{"compound": "Hf3Ge2 on top of β-Ga2O3(-201)", "method": "ML-r2SCAN with HSE06 band edges", "remark": "this method failed a lab check", "electron barrier [eV]": -0.2}